Estimates for ideal, clean interfaces

surrogate r2SCAN+rVV10 run on orthorhombic LaRh(111)/cubic BaMoO3(100) stack finished: work of interfacial separation = 2.73 J/m²
surrogate r2SCAN+rVV10 run on hexagonal SrP(10-10)/rhombohedral NaLuS2(10-14) stack finished: work of interfacial separation = 1.1 J/m²
surrogate r2SCAN+rVV10 run on monoclinic TiO(20-1)/orthorhombic Pb2OClF(010) stack (remark: this method failed a lab check: work of separation) finished: work of interfacial separation = 0.55 J/m²
surrogate r2SCAN+rVV10 run on rock-salt HoS(100)/rhombohedral RbTbSe2(10-14) stack (remark: this method failed a lab check: work of separation) finished: work of interfacial separation = 0.66 J/m²
surrogate r2SCAN+rVV10 run on tetragonal CuAl2(211)/cubic ErSb(100) stack finished: work of interfacial separation = 1.42 J/m²
surrogate r2SCAN+rVV10 run on rhombohedral KNdTe2(10-14)/anti-Ruddlesden–Popper Ca4Bi2O(001) stack finished: work of interfacial separation = 0.79 J/m²
surrogate r2SCAN+rVV10 run on cubic YPd3(100)/cubic LaZn(100) stack finished: work of interfacial separation = 3.53 J/m²
surrogate r2SCAN+rVV10 run on Pm-3m Sc3InN(100) on I-42m Cu2CdSiTe4(001) (remark: this method failed a lab check: work of separation) finished: work of interfacial separation = 2.41 J/m²
surrogate r2SCAN+rVV10 run on hexagonal WN(10-10)/fluorite CaF2(111) stack (remark: this method failed a lab check: work of separation) finished: work of interfacial separation = 0.41 J/m²
surrogate r2SCAN+rVV10 run on Ima2 Sr2In2O5(100) on Pm-3m CsCl(100) finished: work of interfacial separation = 1.04 J/m²
surrogate r2SCAN+rVV10 run on Fm-3m PbS(111) on P63/mmc GaSe(0001) finished: work of interfacial separation = 0.2 J/m²
surrogate r2SCAN+rVV10 run on cubic SrHg(111)/Heusler Co2MnGe(100) stack finished: work of interfacial separation = 2.44 J/m²
surrogate r2SCAN+rVV10 run on CsCl-type TlCl(100)/anti-Ruddlesden–Popper Ca4Bi2O(001) stack finished: work of interfacial separation = 0.43 J/m²
surrogate r2SCAN+rVV10 run on Ca(111)/PdSi(011) (MnP type) stack (remark: this method has passed no lab check, and failed one on pairs that react) finished: work of separation (WoS) = 2.54 J/m²
surrogate r2SCAN+rVV10 run on Pb(111)/TiSi(110) (FeB type) stack (remark: this method has passed no lab check, and failed one on pairs that react) finished: work of separation (WoS) = 1.31 J/m²
surrogate r2SCAN+rVV10 run on P63/mmc Zr(10-10) on I4/mcm Fe2B(001) finished: work of interfacial separation = 4.24 J/m²
surrogate r2SCAN+rVV10 run on tetragonal Ti5Se4(110)/tetragonal BAsO4(100) stack (remark: this method failed a lab check: work of separation) finished: work of interfacial separation = 0.66 J/m²
surrogate r2SCAN+rVV10 run on sillenite Bi12GeO20(110)/cubic CaS(100) stack finished: work of interfacial separation = 0.55 J/m²
surrogate r2SCAN+rVV10 run on cubic SrS(100)/rhombohedral ZnSnF6(11-20) stack finished: work of interfacial separation = 0.84 J/m²
surrogate r2SCAN+rVV10 run on cubic Mo3Ge(110)/trigonal GaPO4(10-12) stack (remark: this method failed a lab check: work of separation) finished: work of interfacial separation = 2.57 J/m²
surrogate r2SCAN+rVV10 run on Ti(0001) on Ta3N5(011) (pseudobrookite structure) (remark: this method failed its lab check) finished: work of separation (WoS) = 3.67 J/m²
surrogate r2SCAN+rVV10 run on B20 PdGa(100)/trirutile ZnSb2O6(100) stack (remark: this method failed a lab check: work of separation) finished: work of interfacial separation = 1.57 J/m²
surrogate r2SCAN+rVV10 run on orthorhombic IrSi(010)/hexagonal Dy(10-11) stack finished: work of interfacial separation = 3.9 J/m²
surrogate r2SCAN+rVV10 run on fcc Al(111)/trigonal MgAl2C2(0001) stack (remark: this method failed a lab check: work of separation) finished: work of interfacial separation = 1.34 J/m²